A fitted model's guesses for materials that may not exist (not calculations)

When BaSnGe (space group #194) is calculated with ML-DFT (r2SCAN), the width of hyperbolic range is 0.000 eV. When MgIrGa₂ (space group #63) is calculated with ML-DFT (r2SCAN), the width of hyperbolic range is 0.000 eV. When Y₃PtSn₇ (space group #38) is calculated with ML-DFT (r2SCAN), the width of hyperbolic range is 0.000 eV. When Ag2Au2Rh7 (space group C2/m) is calculated with ML-DFT (r2SCAN), the width of hyperbolic range is 0.000 eV. When Y₄AgS₃ (space group #65) is calculated with ML-DFT (r2SCAN), the width of hyperbolic range is 0.000 eV. We ran ML-DFT (r2SCAN) on MgAu₈Ca₂ (space group #71) and found that its width of hyperbolic range is 0.000 eV. We ran ML-DFT (r2SCAN) on Rh₃AuAl₄ (space group #6) and found that its width of hyperbolic range is 0.000 eV. When Y6Cu5Au (space group Immm) is calculated with ML-DFT (r2SCAN), the width of hyperbolic range is 0.000 eV. We ran ML-DFT (r2SCAN) on La₂IrPt₄Ga₃ (space group #115) and found that its width of hyperbolic range is 0.000 eV. When Y6Rh5Al (space group Cmmm) is calculated with ML-DFT (r2SCAN), the width of hyperbolic range is 0.000 eV. When La₃Zn₄Ga₇ (space group #12) is calculated with ML-DFT (r2SCAN), the width of hyperbolic range is 0.000 eV. We ran ML-DFT (r2SCAN) on MgRu₂As₂ (space group #139) and found that its width of hyperbolic range is 0.000 eV. When LaW4Cu (space group P-62m) is calculated with ML-DFT (r2SCAN), the width of hyperbolic range is 0.000 eV. When PrAu₂In₄ (space group #62) is calculated with ML-DFT (r2SCAN), the width of hyperbolic range is 0.000 eV. We ran ML-DFT (r2SCAN) on K₈Li₃Cr₆Fe₂Te₁₈ (space group #187) and found that its width of hyperbolic range is 0.096 eV. When BaY₂TaAg₉Pt₇ (space group #49) is calculated with ML-DFT (r2SCAN), the width of hyperbolic range is 0.000 eV. When Y2Te5 (space group Cmcm) is calculated with ML-r2SCAN+rVV10, the width of hyperbolic range is 1.461 eV. When Ta₂In₄Ga (space group #127) is calculated with ML-DFT (r2SCAN), the width of hyperbolic range is 0.000 eV. We ran ML-DFT (r2SCAN) on Ba2CaPd4Ga3 (space group P-4m2) and found that its width of hyperbolic range is 0.000 eV. When Ba₄Mg₂Cd₃Ir₂Pd (space group #139) is calculated with ML-DFT (r2SCAN), the width of hyperbolic range is 0.000 eV. When Cr2FeSi (space group Immm) is calculated with ML-DFT (r2SCAN), the width of hyperbolic range is 0.000 eV. When Ti2V3Zn2 (space group P42/nmc) is calculated with ML-DFT (r2SCAN), the width of hyperbolic range is 0.000 eV. When TlGa₂Zn₄ (space group #139) is calculated with ML-DFT (r2SCAN), the width of hyperbolic range is 0.000 eV. When Ni₃P (space group #86) is calculated with ML-DFT (r2SCAN), the width of hyperbolic range is 0.000 eV. We ran ML-DFT (r2SCAN) on Li₃Ho₅S₈ (space group #166) and found that its width of hyperbolic range is 0.002 eV. We ran ML-DFT (r2SCAN) on Sr₂FeP₂ (space group #12) and found that its width of hyperbolic range is 0.000 eV. We ran ML-DFT (r2SCAN) on Ba2GaSb2Ir2Rh2Au (space group P21/m) and found that its width of hyperbolic range is 0.000 eV. We ran ML-DFT (r2SCAN) on Ca14NiAg3Au4 (space group Amm2) and found that its width of hyperbolic range is 0.000 eV. We ran ML-DFT (r2SCAN) on MgOs₂In₂ (space group #59) and found that its width of hyperbolic range is 0.000 eV. When ScCoGa₅ (space group #123) is calculated with ML-DFT (r2SCAN), the width of hyperbolic range is 0.000 eV. When Pr₃Nd₃B₂C₆O₂ (space group #65) is calculated with ML-DFT (r2SCAN), the width of hyperbolic range is 0.001 eV. When MgFeZn4 (space group P4/mmm) is calculated with ML-DFT (r2SCAN), the width of hyperbolic range is 0.000 eV.